C11H16NO5P [P21, monoclinic], cobalt atom occupying a hydrogen lattice site
functional: ML-r2SCAN with HSE06 band edges
remark: further charges may be stable
(+1/0) defect level above the top of the valence band: 1.70 eV

ZnTe/In0.5625Al0.4375As0.625P0.375 on GaSb(001)
functional: ML-HSE06 with spin–orbit coupling
remark: this method failed a lab check
valence-band offset (ZnTe minus In0.5625Al0.4375As0.625P0.375): 0.08 eV

two-layer Os3Te2
functional: ML-r2SCAN+rVV10
remark: this method failed a lab check
work of separation: 0.440 J/m^2

a-ZrO2 with a crystalline MoWC2 overlayer
functional: ML-DFT-r2SCAN
remark: a learned potential made the glass
unrelaxed work of adhesion: 1.54 J/m^2